formula & method & remark & result \\
\hline
GaP0.875Sb0.125/AlAs0.875P0.125 heterojunction, coherently strained to (001)-oriented InP & ML-HSE06 + SOC & this method failed a lab check & CBO (AlAs0.875P0.125 − GaP0.875Sb0.125) 0.13 eV \\
Al0.25Ga0.75N/In0.1875Al0.375Ga0.4375N heterojunction, coherently strained to (0001)-oriented GaN & ML-HSE06 + SOC & this method failed a lab check & CBO (In0.1875Al0.375Ga0.4375N − Al0.25Ga0.75N) -0.40 eV \\
GaP/Zn0.3125Mg0.6875S0.875Te0.125 heterojunction, coherently strained to (001)-oriented In0.25Al0.75As & ML-HSE06 + SOC & this method failed a lab check & CBO (Zn0.3125Mg0.6875S0.875Te0.125 − GaP) 0.49 eV \\
InAs/Al0.3125Ga0.6875As on InP(001) & ML-HSE06 + SOC & this method failed a lab check & CBO (Al0.3125Ga0.6875As − InAs) 0.66 eV \\
Zn0.5625Cd0.4375S0.75Te0.25/Al0.6875Ga0.3125As heterojunction, coherently strained to (001)-oriented GaAs & ML-HSE06 + SOC & this method failed a lab check & CBO (Al0.6875Ga0.3125As − Zn0.5625Cd0.4375S0.75Te0.25) 0.62 eV \\
Al0.125Ga0.875N/In0.0625Al0.8125Ga0.125N on GaN(0001) & ML-HSE06 + SOC & this method failed a lab check & CBO (In0.0625Al0.8125Ga0.125N − Al0.125Ga0.875N) 0.64 eV \\
Al0.5Ga0.5As0.875Sb0.125/B on GaAs(001) & ML-HSE06 + SOC & this method failed a lab check & CBO (B − Al0.5Ga0.5As0.875Sb0.125) -0.17 eV \\
In0.3125Ga0.6875As0.25Sb0.75/In0.25Al0.75As0.4375Sb0.5625 on GaSb(001) & ML-HSE06 + SOC & this method failed a lab check & CBO (In0.25Al0.75As0.4375Sb0.5625 − In0.3125Ga0.6875As0.25Sb0.75) 0.66 eV \\
In0.1875Al0.625Ga0.1875Sb/In0.3125Ga0.6875As0.25Sb0.75 heterojunction, coherently strained to (001)-oriented GaSb & ML-HSE06 + SOC & this method failed a lab check & CBO (In0.3125Ga0.6875As0.25Sb0.75 − In0.1875Al0.625Ga0.1875Sb) -0.82 eV \\
InAs0.125P0.875/In0.5625Ga0.4375As0.8125P0.1875 heterojunction, coherently strained to (110)-oriented InP & ML-HSE06 + SOC & this method failed a lab check & CBO (In0.5625Ga0.4375As0.8125P0.1875 − InAs0.125P0.875) -0.21 eV \\
In0.4375Ga0.5625As0.125P0.875/In0.1875Al0.8125P heterojunction, coherently strained to (001)-oriented GaAs & ML-HSE06 + SOC & this method failed a lab check & CBO (In0.1875Al0.8125P − In0.4375Ga0.5625As0.125P0.875) -0.24 eV \\
CdS/In0.375Ga0.625P on Zn0.625Cd0.375Se(001) & ML-HSE06 + SOC & this method failed a lab check & CBO (In0.375Ga0.625P − CdS) 0.57 eV \\
InAs0.875Sb0.125/Al0.5Ga0.5Sb heterojunction, coherently strained to (110)-oriented ZnS0.375Te0.625 & ML-HSE06 + SOC & this method failed a lab check & CBO (Al0.5Ga0.5Sb − InAs0.875Sb0.125) 0.80 eV \\
AlAs0.625Sb0.375/In0.625Al0.375As on In0.3125Ga0.6875As(001) & ML-HSE06 + SOC & this method failed a lab check & CBO (In0.625Al0.375As − AlAs0.625Sb0.375) -0.40 eV \\
In0.125Ga0.875P/Ge heterojunction, coherently strained to (001)-oriented Al0.8125Ga0.1875P & ML-HSE06 + SOC & this method failed a lab check & CBO (Ge − In0.125Ga0.875P) -0.25 eV \\
In0.875Ga0.125As/CdS heterojunction, coherently strained to (001)-oriented MgS0.75Te0.25 & ML-HSE06 + SOC & this method failed a lab check & CBO (CdS − In0.875Ga0.125As) 0.21 eV \\
GaAs/In0.1875Ga0.8125Sb on InAs0.5P0.5(001) & ML-HSE06 + SOC & this method failed a lab check & CBO (In0.1875Ga0.8125Sb − GaAs) 0.63 eV \\
Ge/Zn0.375Cd0.625S on Si0.3125Ge0.6875(001) & ML-HSE06 + SOC & this method failed a lab check & CBO (Zn0.375Cd0.625S − Ge) -0.34 eV \\
AlAs0.25Sb0.75/In0.75Al0.25P heterojunction, coherently strained to (001)-oriented InP & ML-HSE06 + SOC & this method failed a lab check & CBO (In0.75Al0.25P − AlAs0.25Sb0.75) -0.27 eV \\
In0.4375Ga0.5625Sb/In0.3125Ga0.6875As0.1875Sb0.8125 on In0.25Al0.75Sb(001) & ML-HSE06 + SOC & this method failed a lab check & CBO (In0.3125Ga0.6875As0.1875Sb0.8125 − In0.4375Ga0.5625Sb) -0.20 eV \\
In0.125Ga0.875Sb/GaAs0.9375P0.0625 heterojunction, coherently strained to (001)-oriented GaSb & ML-HSE06 + SOC & this method failed a lab check & CBO (GaAs0.9375P0.0625 − In0.125Ga0.875Sb) -0.61 eV \\
In0.1875Ga0.8125As/AlAs0.875P0.125 heterojunction, coherently strained to (001)-oriented GaAs & ML-HSE06 + SOC & this method failed a lab check & CBO (AlAs0.875P0.125 − In0.1875Ga0.8125As) 0.24 eV \\
InAs/Zn0.5625Mg0.4375Se heterojunction, coherently strained to (001)-oriented InP & ML-HSE06 + SOC & this method failed a lab check & CBO (Zn0.5625Mg0.4375Se − InAs) 0.97 eV \\
Zn0.125Cd0.875S0.1875Se0.5Te0.3125/In0.6875Ga0.3125P0.5Sb0.5 heterojunction, coherently strained to (110)-oriented MgS0.5Te0.5 & ML-HSE06 + SOC & this method failed a lab check & CBO (In0.6875Ga0.3125P0.5Sb0.5 − Zn0.125Cd0.875S0.1875Se0.5Te0.3125) 0.10 eV \\